Predictions of a model fitted to DFT for real and hypothetical materials (not calculations)

Calculations on Fm-3m HoTe(100) on R-3c Ga2O3(01-12) with ML-r2SCAN+rVV10 with HSE06 band edges (remark: this method failed a lab check; 4f levels left out) yield an electron barrier of 0.28 eV.
Calculations on a film of Im-3m W(110) on Imm2 SrSi6N8(100) with ML-r2SCAN+rVV10 with HSE06 band edges (remark: this method failed a lab check) yield an electron barrier of 1.65 eV.
With ML-r2SCAN+rVV10 with HSE06 band edges, we obtain for a film of Fm-3m Pd(111) on F-43m AlAs(100) (remark: this method failed a lab check) an electron barrier of 1.21 eV.
Calculations on a film of Fd-3m YPt2(100) on P-3m1 Er2O2Se(0001) with ML-r2SCAN+rVV10 with HSE06 band edges (remark: this method failed a lab check; 4f levels left out) yield an electron barrier of 1.35 eV.
Calculations on a film of P42/mnm RuO2(100) on R-3m Bi2Te2Se(0001) with ML-r2SCAN+rVV10 with HSE06 band edges (remark: this method failed a lab check) yield an electron barrier of -0.01 eV.
With ML-r2SCAN+rVV10 with HSE06 band edges, we obtain for Cmcm NiB(111) on R-3m ScAlCO(01-12) (remark: this method failed a lab check) an electron barrier of 0.82 eV.
With ML-r2SCAN+rVV10 with HSE06 band edges, we obtain for Pm-3m RuAl(110) on Pnma Ca3SiO(110) (remark: this method failed a lab check) an electron barrier of 0.74 eV.
Calculations on I41md TaAs(001) on I4/mmm Sr2TiO4(001) with ML-r2SCAN+rVV10 with HSE06 band edges (remark: this method failed a lab check) yield an electron barrier of -0.10 eV.
Calculations on a film of Fm-3m Co2MnGe(111) on P-3m1 CaMg2N2(0001) with ML-r2SCAN+rVV10 with HSE06 band edges (remark: this method failed a lab check) yield an electron barrier of 1.68 eV.
With ML-r2SCAN+rVV10 with HSE06 band edges, we obtain for a film of P63/mmc PtSb(10-11) on F-43m CdTe(110) (remark: this method failed a lab check) an electron barrier of 0.46 eV.
Calculations on Fd-3m YRh2(111) on P41212 TeO2(101) with ML-r2SCAN+rVV10 with HSE06 band edges (remark: this method failed a lab check) yield an electron barrier of 1.36 eV.
Calculations on I41md NbAs(101) on C2/c SrGa4O7(100) with ML-r2SCAN+rVV10 with HSE06 band edges (remark: this method failed a lab check) yield an electron barrier of 0.90 eV.
With ML-r2SCAN+rVV10 with HSE06 band edges, we obtain for P63/mmc Sr(10-10) on P4/nmm LaOBr(001) (remark: this method failed a lab check) an electron barrier of 0.39 eV.
Calculations on a film of Im-3m Ta(100) on P63/mmc Mg3BN3(10-12) with ML-r2SCAN+rVV10 with HSE06 band edges (remark: this method failed a lab check) yield an electron barrier of 0.33 eV.
With ML-r2SCAN+rVV10 with HSE06 band edges, we obtain for a film of P21/c MoO2(100) on P-62m CaAgAs(10-10) (remark: this method failed a lab check) an electron barrier of 0.23 eV.
Calculations on a film of I4/mmm In(101) on Pnma AlO2H(100) with ML-r2SCAN+rVV10 with HSE06 band edges (remark: this method failed a lab check) yield an electron barrier of 3.31 eV.
With ML-r2SCAN+rVV10 with HSE06 band edges, we obtain for a film of Pm-3m LuMg(110) on Pm-3m KMgF3(110), coincidence cell 3 (remark: this method failed a lab check) an electron barrier of 2.01 eV.
With ML-r2SCAN+rVV10 with HSE06 band edges, we obtain for Fd-3m PrPt2(110) on P42/nmc ZrO2(001) (remark: this method failed a lab check; 4f levels left out) an electron barrier of 1.36 eV.
Calculations on Fm-3m Au(111) on Fm-3m SnF3(100) with ML-r2SCAN+rVV10 with HSE06 band edges (remark: this method failed a lab check) yield an electron barrier of 1.33 eV.
With ML-r2SCAN+rVV10 with HSE06 band edges, we obtain for a film of Im-3m Ta(110) on Cmcm InVO4(001) (remark: this method failed a lab check) an electron barrier of 0.68 eV.
Calculations on a film of P63/mmc Ho(10-10) on Pbcn Rh2O3(100) with ML-r2SCAN+rVV10 with HSE06 band edges (remark: this method failed a lab check; 4f levels left out) yield an electron barrier of 0.91 eV.
With ML-r2SCAN+rVV10 with HSE06 band edges, we obtain for Im-3m W(100) on Pnma YScO3(001) (remark: this method failed a lab check) an electron barrier of 2.37 eV.
Calculations on P63/mmc Ho(10-10) on I-42d CuGaS2(103), fit 2 with ML-r2SCAN+rVV10 with HSE06 band edges (remark: this method failed a lab check; 4f levels left out) yield an electron barrier of 0.89 eV.
Calculations on a film of P42/nmc Nb4O5(101) on Pa-3 RuTe2(100) with ML-r2SCAN+rVV10 with HSE06 band edges (remark: this method failed a lab check) yield an electron barrier of -0.48 eV.
With ML-r2SCAN+rVV10 with HSE06 band edges, we obtain for a film of P6422 TaSi2(10-10) on I-42d ZnSiAs2(101) (remark: this method failed a lab check) an electron barrier of 1.12 eV.
With ML-r2SCAN+rVV10 with HSE06 band edges, we obtain for a film of Pm-3m SrTl(100) on P-43m Cu3VSe4(110) (remark: this method failed a lab check) an electron barrier of 0.44 eV.
With ML-r2SCAN+rVV10 with HSE06 band edges, we obtain for Pbam Ru5Si3(100) on F-43m BAs(111)B (remark: this method failed a lab check) an electron barrier of 1.45 eV.
Calculations on a film of Pm-3m VRh3(100) on Fm-3m BaSe(110) with ML-r2SCAN+rVV10 with HSE06 band edges (remark: this method failed a lab check) yield an electron barrier of 0.32 eV.
Calculations on a film of Fm-3m TbAs(100) on Imma NiFe2O4(100) [spinel (110)] with ML-r2SCAN+rVV10 with HSE06 band edges (remark: this method failed a lab check; 4f levels left out) yield an electron barrier of 0.98 eV.
With ML-r2SCAN+rVV10 with HSE06 band edges, we obtain for Fm-3m ZrC(100) on F-43m YPtSb(100) (remark: this method failed a lab check) an electron barrier of 0.79 eV.
With ML-r2SCAN+rVV10 with HSE06 band edges, we obtain for I4/mmm TaNi2(001) on P4/nmm BaHCl(001) (remark: this method failed a lab check) an electron barrier of 1.80 eV.
With ML-r2SCAN+rVV10 with HSE06 band edges, we obtain for a film of Pm-3m LuMg(100) on Pnma BaPdO3(010) (remark: this method failed a lab check) an electron barrier of 0.48 eV.